Estimates for ideal, clean interfaces

Formula & Method & Remark & Result \\
\hline
Li(110) on MoSi$_2$(101) (molybdenum disilicide structure) & ML-predicted r2SCAN+rVV10 & this method has passed no lab check, and failed one on pairs that react & ideal work of separation (W$_{sep}$) 2.3 J m⁻² \\
Au(100) grown on Ba$_2$Nb$_5$O$_9$(001) & ML-predicted r2SCAN+rVV10 & - & separation work 1.7 J m⁻² \\
I4/mmm MoSi2(001) on P213 FeSi(100) & ML-predicted r2SCAN+rVV10 & this method failed a lab check: work of separation & separation work 4.5 J m⁻² \\
Pnma Co2Si(001) on Fd-3m YPt2(111) & ML-predicted r2SCAN+rVV10 & - & separation work 3.4 J m⁻² \\
NbP(001) grown on B$_4$C(010) & ML-predicted r2SCAN+rVV10 & this method failed a lab check: work of separation & separation work 4.5 J m⁻² \\
Ni$_3$Si(110) grown on PtTe$_2$(0001) & ML-predicted r2SCAN+rVV10 & - & separation work 2.2 J m⁻² \\
Al(100) grown on Ir$_2$Si(001) & ML-predicted r2SCAN+rVV10 & - & separation work 4 J m⁻² \\
P-6m2 WN(10-10) on I-42d ZnSnSb2(100) & ML-predicted r2SCAN+rVV10 & this method failed a lab check: work of separation & separation work 0.4 J m⁻² \\
NaTmS$_2$(10-14) grown on Y$_2$Si$_2$O$_7$(110) & ML-predicted r2SCAN+rVV10 & - & separation work 0.9 J m⁻² \\
K(110) on Pb-terminated PbTiO$_3$(100) (tetragonal perovskite structure) & ML-predicted r2SCAN+rVV10 & this method failed a lab check: a work of adhesion's change between two substrates & ideal work of separation (W$_{sep}$) 0.5 J m⁻² \\
NbB$_2$(10-11) grown on Mg$_3$Sb$_2$(0001) & ML-predicted r2SCAN+rVV10 & this method failed a lab check: work of separation & separation work 1.4 J m⁻² \\
PdSi(101) grown on SmRh(100) & ML-predicted r2SCAN+rVV10 & - & separation work 3.6 J m⁻² \\
F-43m ZnTe(110) on P4/nmm PrOI(001) & ML-predicted r2SCAN+rVV10 & - & separation work 0.2 J m⁻² \\
TiGa$_3$(001) grown on hexagonal La(0001) & ML-predicted r2SCAN+rVV10 & - & separation work 2.6 J m⁻² \\
Fm-3m Li2O(111) on F-43m GaAs(110) & ML-predicted r2SCAN+rVV10 & - & separation work 0.3 J m⁻² \\
Cu(110) grown on Cu$_3$TaTe$_4$(110) & ML-predicted r2SCAN+rVV10 & this method failed a lab check: work of separation & separation work 1.1 J m⁻² \\